According to ML-HSE06, amorphous Sb57Al36Ti7 oxide (remark: a learned potential made the glass) has a predicted band gap including tail states of 3.9 eV.
At the ML-HSE06 level, SiSbSe glass (atomic ratio Si:Sb:Se = 2:6:92) (remark: a learned potential made the glass) shows a predicted electronic gap not counting tail states of 2.0 eV.
At the ML-HSE06 level, Si–La–Ti–O–N glass (18.9 at.% Si, 16.3 at.% La, 1.8 at.% Ti, 57.3 at.% O and 5.7 at.% N) (remark: a learned potential made the glass) shows a predicted band gap including tail states of 4.5 eV.
At the ML-r2SCAN level, Si–La–O–N glass (19.6 at.% Si, 18.1 at.% La, 54.2 at.% O and 8.1 at.% N) (remark: a learned potential made the glass) shows a predicted band gap including tail states of 3.7 eV.